Rough figures, taken from calculations and perturbed at random.

In the approximate HSE06 description of Ca on La's site next to interstitial H in rhombohedral LaAlO3 (R-3c), the binding energy (positive if they attract) (Fermi level at the valence band's top) is 0.57 eV.
For reference, the approximate PBE0 binding energy (positive if they attract) (Si_Ge(0) + H_i(+1) → Si_Ge–H_i(+1)) for a pair made of a hydrogen interstitial defect and substitutional silicon on the germanium site in argutite (germanium dioxide) is 0.09 eV.
The approximate r2SCAN result for the binding energy (positive if they attract) (Mg_Al(-1) + v_O(+2) → Mg_Al–v_O(+1)) of a pair made of a vacancy on the oxygen sublattice and substitutional magnesium on the aluminum site in theta-alumina is 1.5 eV.
Result for an oxygen divacancy in sinoite (disilicon dinitride oxide), approximate PBE0 level, binding energy (positive if they attract) (v_O(0) + v_O(+2) → v_O–v_O(+2)): -0.11 eV.
Our approximate HSE06 estimate of the binding energy (positive if they attract) (B_Si(-1) + C_Si(-2) → B_Si–C_Si(-3)) for a pair made of substitutional carbon on the silicon site and substitutional boron on the silicon site in β-silicon nitride is about -0.68 eV.
The predicted binding energy (positive if they attract) (Zr_Al(+1) + v_Al(0) → Zr_Al–v_Al(+1)) for Zr on Al's site next to a vacancy of Al in wurtzite AlN (P63mc) (remark: v_Al can rearrange into a lower defect), using approximate HSE06, is about 0.53 eV.
According to approximate r2SCAN, the binding energy (positive if they attract) (Zr_Si(0) + Na_i(+1) → Zr_Si–Na_i(+1)) for a pair made of a sodium interstitial defect and substitutional zirconium on the silicon site in α-quartz silica equals about 0.0 eV.
In approximate HSE06, the binding energy (positive if they attract) (Fermi level at the host's own trapped hole's level) associated with a pair made of a vacancy on the oxygen sublattice and substitutional strontium on the hafnium site in o-hafnium oxide (No. 29) (remark: the host may rearrange around Sr_Hf–v_O(+2); the host may rearrange around Sr_Hf(+2)) is about -0.1 eV.
